# ML estimates for materials that may not exist

Compound	Functional	Remark	Result
interface of SrHfO3 with SrZrxHf1−xO3 (x = 0.25), pseudomorphic on LaInO3(001)	an ML model of a dielectric-dependent hybrid with spin–orbit coupling	this method failed a lab check	valence band lineup (SrHfO3 measured from SrZr0.25Hf0.75O3) 0.01 eV
interface of La0.5Y0.5Al0.5In0.5O3 with KTaxNb1−xO3 (x = 0.5), pseudomorphic on LaAlO3(001)	an ML model of a dielectric-dependent hybrid with spin–orbit coupling	this method failed a lab check	valence band lineup (La0.5Y0.5Al0.5In0.5O3 measured from KTa0.5Nb0.5O3) -0.06 eV
interface of PbSnxTi1−xO3 (x = 0.25) with PbZrxTi1−xO3 (x = 0.25), pseudomorphic on Ba0.5Ca0.5TiO3(001)	an ML model of a dielectric-dependent hybrid with spin–orbit coupling	this method failed a lab check	valence band lineup (PbSn0.25Ti0.75O3 measured from PbZr0.25Ti0.75O3) -0.10 eV
interface of β-(InxGa1−x)2O3 (x = 0.125) with β-(AlxGa1−x)2O3 (x = 0.625), pseudomorphic on β-Ga2O3(001)	an ML model of a dielectric-dependent hybrid with spin–orbit coupling	this method failed a lab check	valence band lineup (β-In0.25Ga1.75O3 measured from β-Al1.25Ga0.75O3) 0.19 eV
KTaO3/BaTi0.25Ge0.75O3 on PrScO3(001)	an ML model of a dielectric-dependent hybrid with spin–orbit coupling	this method failed a lab check	valence band lineup (KTaO3 measured from BaTi0.25Ge0.75O3) -0.27 eV
KTaO3/AgTaO3 on K0.5Ag0.5NbO3(001)	an ML model of a dielectric-dependent hybrid with spin–orbit coupling	this method failed a lab check	valence band lineup (KTaO3 measured from AgTaO3) -0.67 eV
β-Al0.75In0.5Ga0.75O3/β-AlIn0.5Ga0.5O3 on β-Al0.75Ga1.25O3(−201)	an ML model of a dielectric-dependent hybrid with spin–orbit coupling	this method failed a lab check	valence band lineup (β-Al0.75In0.5Ga0.75O3 measured from β-AlIn0.5Ga0.5O3) 0.07 eV
interface of BiAlO3 with K0.5Ag0.5Ta0.75Nb0.25O3, pseudomorphic on SrTiO3(001)	an ML model of a dielectric-dependent hybrid with spin–orbit coupling	this method failed a lab check	valence band lineup (BiAlO3 measured from K0.5Ag0.5Ta0.75Nb0.25O3) 0.25 eV
interface of BaHfxTi1−xO3 (x = 0.75) with PbHfxGe1−xO3 (x = 0.5), pseudomorphic on NdScO3(001)	an ML model of a dielectric-dependent hybrid with spin–orbit coupling	this method failed a lab check	valence band lineup (BaHf0.75Ti0.25O3 measured from PbHf0.5Ge0.5O3) -0.99 eV
interface of KxAg1−xTaO3 (x = 0.5) with BiAlO3, pseudomorphic on KTaO3(001)	an ML model of a dielectric-dependent hybrid with spin–orbit coupling	this method failed a lab check	valence band lineup (K0.5Ag0.5TaO3 measured from BiAlO3) -0.36 eV
NaSbO3/KTa0.75Nb0.25O3 on Ba0.5Pb0.5Sn0.5Ti0.5O3(001)	an ML model of a dielectric-dependent hybrid with spin–orbit coupling	this method failed a lab check	valence band lineup (NaSbO3 measured from KTa0.75Nb0.25O3) -0.42 eV
KTaO3/NaTa0.5Sb0.5O3 on GdScO3(001)	an ML model of a dielectric-dependent hybrid with spin–orbit coupling	this method failed a lab check	valence band lineup (KTaO3 measured from NaTa0.5Sb0.5O3) 0.32 eV
Y0.5Bi0.5ScO3/BaZrO3 on CaZr0.75Ti0.25O3(001)	an ML model of a dielectric-dependent hybrid with spin–orbit coupling	this method failed a lab check	valence band lineup (Y0.5Bi0.5ScO3 measured from BaZrO3) 1.30 eV
β-Al0.25In0.5Ga1.25O3/β-Al0.75Ga1.25O3 on β-Al1.25In0.5Ga0.25O3(−201)	an ML model of a dielectric-dependent hybrid with spin–orbit coupling	this method failed a lab check	valence band lineup (β-Al0.25In0.5Ga1.25O3 measured from β-Al0.75Ga1.25O3) 0.41 eV
interface of BaxPb1−xHfO3 (x = 0.5) with LaScO3, pseudomorphic on SrGeO3(001)	an ML model of a dielectric-dependent hybrid with spin–orbit coupling	this method failed a lab check	valence band lineup (Ba0.5Pb0.5HfO3 measured from LaScO3) 0.53 eV
β-In0.25Ga1.75O3/β-In0.5Ga1.5O3 on β-AlGaO3(010)	an ML model of a dielectric-dependent hybrid with spin–orbit coupling	this method failed a lab check	valence band lineup (β-In0.25Ga1.75O3 measured from β-In0.5Ga1.5O3) -0.08 eV
interface of β-Al0.75In0.5Ga0.75O3 with β-(AlxGa1−x)2O3 (x = 0.125), pseudomorphic on β-AlIn0.25Ga0.75O3(−201)	an ML model of a dielectric-dependent hybrid with spin–orbit coupling	this method failed a lab check	valence band lineup (β-Al0.75In0.5Ga0.75O3 measured from β-Al0.25Ga1.75O3) 0.34 eV
interface of β-Al0.25In0.5Ga1.25O3 with β-Al1.25In0.25Ga0.5O3, pseudomorphic on β-Al1.25In0.5Ga0.25O3(001)	an ML model of a dielectric-dependent hybrid with spin–orbit coupling	this method failed a lab check	valence band lineup (β-Al0.25In0.5Ga1.25O3 measured from β-Al1.25In0.25Ga0.5O3) 0.38 eV
interface of BaHfxTi1−xO3 (x = 0.5) with BaSnO3, pseudomorphic on PbZrO3(001)	an ML model of a dielectric-dependent hybrid with spin–orbit coupling	this method failed a lab check	valence band lineup (BaHf0.5Ti0.5O3 measured from BaSnO3) 0.45 eV
interface of Ca0.5Pb0.5Zr0.5Ge0.5O3 with SrSnO3, pseudomorphic on LaAl0.5Ga0.5O3(001)	an ML model of a dielectric-dependent hybrid with spin–orbit coupling	this method failed a lab check	valence band lineup (Ca0.5Pb0.5Zr0.5Ge0.5O3 measured from SrSnO3) 1.89 eV
β-Al0.75Ga1.25O3/β-AlGaO3 on β-Al1.5In0.5O3(001)	an ML model of a dielectric-dependent hybrid with spin–orbit coupling	this method failed a lab check	valence band lineup (β-Al0.75Ga1.25O3 measured from β-AlGaO3) 0.06 eV
interface of β-(InxGa1−x)2O3 (x = 0.125) with β-Al1.25In0.5Ga0.25O3, pseudomorphic on β-Al0.25Ga1.75O3(010)	an ML model of a dielectric-dependent hybrid with spin–orbit coupling	this method failed a lab check	valence band lineup (β-In0.25Ga1.75O3 measured from β-Al1.25In0.5Ga0.25O3) 0.11 eV
BaSnO3/CaSnO3 on PrScO3(001)	an ML model of a dielectric-dependent hybrid with spin–orbit coupling	this method failed a lab check	valence band lineup (BaSnO3 measured from CaSnO3) 0.10 eV
interface of β-(AlxIn1−x)2O3 (x = 0.75) with β-AlxIn1−xGaO3 (x = 0.75), pseudomorphic on β-Al0.25In0.25Ga1.5O3(010)	an ML model of a dielectric-dependent hybrid with spin–orbit coupling	this method failed a lab check	valence band lineup (β-Al1.5In0.5O3 measured from β-Al0.75In0.25GaO3) -0.27 eV
interface of NaTaO3 with KxAg1−xSbO3 (x = 0.5), pseudomorphic on BaTiO3(001)	an ML model of a dielectric-dependent hybrid with spin–orbit coupling	this method failed a lab check	valence band lineup (NaTaO3 measured from K0.5Ag0.5SbO3) -0.60 eV
interface of SrZrO3 with BaxSr1−xTiO3 (x = 0.5), pseudomorphic on LaAlO3(001)	an ML model of a dielectric-dependent hybrid with spin–orbit coupling	this method failed a lab check	valence band lineup (SrZrO3 measured from Ba0.5Sr0.5TiO3) -0.69 eV
β-Al0.75Ga1.25O3/β-AlGaO3 on β-Al0.75Ga1.25O3(010)	an ML model of a dielectric-dependent hybrid with spin–orbit coupling	this method failed a lab check	valence band lineup (β-Al0.75Ga1.25O3 measured from β-AlGaO3) 0.03 eV
Ba0.5Ca0.5HfO3/KTa0.5Nb0.5O3 on LaInO3(001)	an ML model of a dielectric-dependent hybrid with spin–orbit coupling	this method failed a lab check	valence band lineup (Ba0.5Ca0.5HfO3 measured from KTa0.5Nb0.5O3) -0.54 eV
interface of PbHfO3 with PbZrO3, pseudomorphic on SrSnO3(001)	an ML model of a dielectric-dependent hybrid with spin–orbit coupling	this method failed a lab check	valence band lineup (PbHfO3 measured from PbZrO3) 0.02 eV
β-Al0.25In0.5Ga1.25O3/β-Al0.75Ga1.25O3 on β-Ga2O3(010)	an ML model of a dielectric-dependent hybrid with spin–orbit coupling	this method failed a lab check	valence band lineup (β-Al0.25In0.5Ga1.25O3 measured from β-Al0.75Ga1.25O3) 0.12 eV
interface of BaTiO3 with PbHfO3, pseudomorphic on SrZr0.75Ti0.25O3(001)	an ML model of a dielectric-dependent hybrid with spin–orbit coupling	this method failed a lab check	valence band lineup (BaTiO3 measured from PbHfO3) -0.48 eV
interface of β-(AlxIn1−x)2O3 (x = 0.75) with β-Al1.25In0.5Ga0.25O3, pseudomorphic on β-Al0.5In0.25Ga1.25O3(010)	an ML model of a dielectric-dependent hybrid with spin–orbit coupling	this method failed a lab check	valence band lineup (β-Al1.5In0.5O3 measured from β-Al1.25In0.5Ga0.25O3) -0.09 eV